| formula | symmetry | system | functional | result |
|---|---|---|---|---|
| ThSiS4 | #88 | - | ML-DFT-r2SCAN | effective hole mass 1.4 m₀ |
| Ba3Tl4Au2S12 | #88 | - | ML-DFT-r2SCAN | effective hole mass 3 m₀ |
| BePuH2Cl8 | #2 | - | ML-r²SCAN+rVV10 | effective hole mass 7 m₀ |
| NaAcS2 | #166 | - | ML-r²SCAN+rVV10 | effective hole mass 1.8 m₀ |
| Cu4WO5 | #82 | - | ML-DFT-r2SCAN | effective hole mass 6 m₀ |
| Gd3Cr3BrO12F2 | #164 | - | ML-DFT-r2SCAN | effective hole mass 4 m₀ |
| Li2SrHfF8 | I-4 | - | ML-DFT-r2SCAN | effective hole mass 18 m₀ |
| NdGdCu2Se2O2 | #11 | - | ML-DFT-r2SCAN | effective hole mass 0.8 m₀ |
| Rb8Lu8Mg7HgSe24 | #63 | - | ML-DFT-r2SCAN | effective hole mass 1.2 m₀ |
| aluminium oxychloride | #29 | - | ML-r²SCAN, averaged at 300 K, over all directions | mean hole effective mass m_h* 3 m₀ |
| C4H5AgS4O3 | #4 | - | ML-r²SCAN+rVV10 | effective hole mass 4 m₀ |
| Be5Cd10Te3S12 | #166 | - | ML-HSE06 with spin-orbit coupling where it matters, averaged at 300 K, over all directions | average hole effective mass (HSE06) 0.6 m₀ |
| Cs3Pb2PaSe6 | C2/m | - | ML-r²SCAN+rVV10 | effective hole mass 1.0 m₀ |
| CuPdGaO4 | Imma | - | ML-DFT-r2SCAN | effective hole mass 3 m₀ |
| CsYInI6F | R3 | - | ML-r²SCAN+rVV10 | effective hole mass 2.2 m₀ |
| ZnInYTeSe3 | P1 | - | ML-r²SCAN+rVV10 | effective hole mass 0.6 m₀ |
| SrZn3Sn4O12 | #204 | - | ML-DFT-r2SCAN | effective hole mass 4 m₀ |
| Ba6BiSc(BO3)6 | #148 | - | ML-r²SCAN+rVV10 | effective hole mass 7 m₀ |
| Fr2KYbCl6 | #1 | - | ML-r²SCAN+rVV10 | effective hole mass 9 m₀ |
| NaY2PaO6 | R3 | - | ML-r²SCAN+rVV10 | effective hole mass 5 m₀ |
| zinc sulphate | #63 | - | ML-DFT-r2SCAN | effective hole mass 1.7 m₀ |
| Pb6CdTe7 | R-3 | - | ML-r²SCAN+rVV10 | effective hole mass 0.26 m₀ |
| AgErGeO4 | #62 | - | ML-DFT-r2SCAN | effective hole mass 3.1 m₀ |
| InLu3N4 | #215 | - | ML-HSE06 with spin-orbit coupling where it matters, averaged at 300 K, over all directions | average hole effective mass (HSE06) 1.1 m₀ |
| KPd(SO4)2 | P-1 | - | ML-DFT-r2SCAN | effective hole mass 5 m₀ |
| Ca2Bi2O5 | P21/m | - | ML-DFT-r2SCAN | effective hole mass 1.7 m₀ |
| V3SeBr6Cl | #8 | - | ML-r²SCAN+U+rVV10 | effective hole mass 6 m₀ |
| K2Ba2BeTe3S18 | #65 | carriers: holes | ML-HSE06 with spin-orbit coupling where it matters, averaged at 300 K, over all directions | average hole effective mass (HSE06) 1.6 m₀ |
| Rb3U4TlPb8I24 | #129 | - | ML-r²SCAN+rVV10 | effective hole mass 11 m₀ |
| Tl4Zn2IrF20 | R3 | - | ML-DFT-r2SCAN | effective hole mass 15 m₀ |
| Sr3La4O9 | #146 | - | ML-DFT-r2SCAN | effective hole mass 4 m₀ |
| Cs2LaTaGeAs2O12 | #147 | - | ML-DFT-r2SCAN | effective hole mass 8 m₀ |